# Surrogate-model predictions for known or invented materials

| Formula | Method | Remark | n-type Schottky barrier [eV] |
|---|---|---|---|
| 1L germanium selenide supported on copper(100) | ML-r2SCAN+rVV10 with HSE06 band edges | this method failed a lab check | 0.81 |
| tetragonal MnIr(112)/cubic cadmium fluoride (110) Schottky contact, lattice match 3 | ML-r2SCAN+rVV10 with HSE06 band edges | this method failed a lab check | 0.42 |